Estimates from a network trained on simulations for real and hypothetical materials (not first-principles results):

Within ML-r2SCAN, Ag4In4Al (I4/mmm) is found to have an absorption cross section per unit volume of a small sphere in water from 400 to 700 nm of 7.37 μm²/μm³.

Within ML-r2SCAN, Ag₂Ta₃Sr (P6/mmm, hexagonal) is found to have an absorption cross section per unit volume of a small sphere in water from 400 to 700 nm of 16.7 μm²/μm³.